Approximate values from a learned model for real and hypothetical materials (not simulated directly)

When Mg3La on a Si (100) substrate is calculated with ML-r²SCAN, the interfacial energy is 0.00 J m⁻².